Within ML-r2SCAN, Ga₂SrOSe₂ in No. 59 is found to have a hole mass of 0.71 m_e.
TcScN₂ in No. 143 was studied in ML-r2SCAN, where its formation energy equals -1.15 eV/atom.